Rough figures, taken from calculations and perturbed at random

Crystal & Space group & System & Theory & Remark & Ε(0/-2) measured down from the conduction band edge [eV] \\
\hline
monoclinic HfO2 & P21/c & one Ti atom in place of a host Hf atom immediately neighbouring the Ca-on-Hf substitution & approximate HSE06 & the host may rearrange around Ca_Hf–Ti_Hf(0) & 4.44 \\